Properties predicted by machine learning for possibly hypothetical materials (not simulated directly)

| crystal | space group | theory | remark | result |
|---|---|---|---|---|
| Rb3Sr2UO6 | C2/c | ML-r2SCAN+U | - | effective mass of electrons 2.27 m₀ |
| C13H21NO3 | P21 | ML-r2SCAN+rVV10 | without LO-TO splitting | top zone-centre optical mode 3257 cm^-1 |
| rhombohedral Ga2O3 (01-12) with a LaGa2 (0001) overlayer | - | ML-r2SCAN+rVV10 with HSE06 band edges | this method failed a lab check | Φ_Bn 0.44 eV |
| CuZn (110) on CaMoO4 (001) | - | ML-r2SCAN+rVV10 with HSE06 band edges | - | Φ_Bn 0.60 eV |